Estimates, from a fitted model

For each compound: ML-estimated elastic constant C11 [GPa]; ML-estimated highest phonon frequency [cm⁻¹]; ML-estimated thermal conductivity [W/(m K)]; ML-estimated Debye θ [K]; ML-estimated elastic modulus [GPa]
F2: 6.3 1100 2.33 157 8.9
IrBi4Zr2: 129 210 2.44 178 83
NI: 12.5 1100 2.59 120 16.3
Rb5Te2I13: 18.2 160 0.451 107 14.8
trigonal Cr2LiK3O8 (P-3m1): 53 970 1.81 310 36.5
Eu0.9Zn0.1O: 177 320 2.00 341 131
SmGe2NiO4: 193 640 3.33 387 131
Ta0.25W0.75: 463 220 113 351 352
Mg4OF6: 174 620 8.1 634 154
TiSb0.455C0.455: 254 610 21.8 446 206
CuGa: 151 250 69 344 132
cubic DyGe0.77Nb0.23O3 (Pm-3m): 216 790 1.81 398 153
YbFe2Sn2: 110 240 6.4 233 87
Sn6GaB3F24: 30.5 970 0.92 203 24.3
InAsS4: 36.2 420 2.06 203 29.2
cubic Cu0.8Au0.2 (Fm-3m): 185 230 204 289 132
Ni4Zr: 273 310 19.2 386 225
Cu0.3Au0.7: 196 180 205 202 95
Te3Ge: 33.4 220 1.12 161 32.9
GdSbO4: 242 750 5.7 407 162
VN0.9408O0.0392: 535 430 24.2 746 387
RbNaSO4: 64 1200 1.28 343 46.6
O2P: 49.6 1300 5.0 350 43.7
magnesium chloride fluoride (MgClF): 112 490 5.9 425 73